Surrogate-model predictions

Task: estimate the ML-predicted HSE06 result for interstitial Co directly beside C on the Si sublattice in 4H-SiC (remark: shallow levels aren't counted).
Answer: transition level for +2/+1 relative to the VBM 1.11 eV

Task: estimate the surrogate HSE06 result for Mn on the Si site next to Na substituting for Si in hafnon, HfSiO4 (remark: shallow levels aren't counted).
Answer: transition level above valence band (+1/0) 1.24 eV

Task: estimate the ML-estimated HSE06 result for a Ge atom occupying an Al site paired with a F_i interstitial in α-Al2O3 (remark: shallow levels aren't counted).
Answer: transition level for +1/0 relative to the VBM 1.3 eV

Task: estimate the ML-HSE06 result for substitutional Zr on the W site and Zr on the W sublattice on neighbouring sites in 2H-WSe2 (remark: shallow levels aren't counted).
Answer: ε(0/-1) above the valence band maximum 0.15 eV

Q: What does ML-HSE06 give for a vanadium interstitial adjacent to a Cu interstitial in diamond cubic Si (remark: shallow levels aren't counted)?
A: The transition level above valence band (+2/+1) is 0.48 eV.

Q: What does ML-predicted HSE06 give for Al at a site normally held by Y with one B atom in place of a host Y atom as its nearest neighbour in cubic Y2O3 (remark: shallow levels aren't counted)?
A: The transition level above valence band (+2/+1) is 0.96 eV.

Task: estimate the ML-estimated HSE06 result for a complex of beryllium in place of one titanium atom and nitrogen replacing an oxygen atom in anatase TiO2 (remark: shallow levels aren't counted).
Answer: ε(+3/-3) above the valence band maximum 2.62 eV

Q: What does ML-HSE06 give for P on N's site next to W on Ga's site in wurtzite GaN (remark: shallow levels aren't counted)?
A: The +1/0 level, VBM-referenced is 2.81 eV.

Q: What does ML-predicted HSE06 give for N at an O site beside N at an O site in monoclinic HfO2 (P21/c) (remark: shallow levels aren't counted)?
A: The (+2/+1) level measured from the valence band maximum is 2.41 eV.

Task: estimate the ML-estimated HSE06 result for the nearest-neighbour pair of Cl at a site normally held by O and the Se-on-O substitution in monoclinic Ga2O3 (remark: shallow levels aren't counted).
Answer: thermodynamic +5/+3 level above the valence band 0.47 eV

Task: estimate the ML-predicted HSE06 result for the Cu_Sr-Na_i pair in tetragonal SrTiO3 (I4/mcm) (remark: shallow levels aren't counted).
Answer: +2/+1 charge-state transition energy above the VBM 0.46 eV

Task: estimate the surrogate HSE06 result for the 1NN complex of B substituting for In with one N atom in place of a host O atom in crystalline InGaZnO4, with Ga and Zn ordered in rows (remark: shallow levels aren't counted).
Answer: 0/-1 level, VBM-referenced 2.13 eV